Estimated by a model fitted to DFT

{"formula": "R32 Ni3Se2 (10-11)/P2_1/m Ir4Si5 (001) junction", "xc": "surrogate r2SCAN+rVV10", "work per unit area to separate the interface into two free surfaces [J/m2]": 1.94}
{"formula": "R3m NiS (11-20)/Fm-3m PaN (111) junction", "xc": "surrogate r2SCAN+rVV10", "work per unit area to separate the interface into two free surfaces [J/m2]": 4.21}
{"formula": "P4/mmm MnPt (101)/Pm-3m LaMg (100) junction", "xc": "surrogate r2SCAN+rVV10", "work per unit area to separate the interface into two free surfaces [J/m2]": 2.65}
{"formula": "Fm-3m Pt (110)/P2_1/m TaSe3 (001) junction", "xc": "surrogate r2SCAN+rVV10", "work per unit area to separate the interface into two free surfaces [J/m2]": 2.05}
{"formula": "Pm-3m TiRu (100)/Pnma Nb2C (100) junction", "xc": "surrogate r2SCAN+rVV10", "work per unit area to separate the interface into two free surfaces [J/m2]": 4.66}
{"formula": "R-3 MgPdF6 (01-12)/Pna2_1 CdP2 (010) junction", "xc": "surrogate r2SCAN+rVV10", "work per unit area to separate the interface into two free surfaces [J/m2]": 1.53}
{"formula": "P4/mmm MnPt (101)/Fm-3m Co (111) junction", "xc": "surrogate r2SCAN+rVV10", "work per unit area to separate the interface into two free surfaces [J/m2]": 4.05}
{"formula": "P63/mmc Ru(10-11) on R-3c LaAlO3(0001)", "xc": "surrogate r2SCAN+rVV10", "remark": "this method failed a lab check: work of separation", "work per unit area to separate the interface into two free surfaces [J/m2]": 1.24}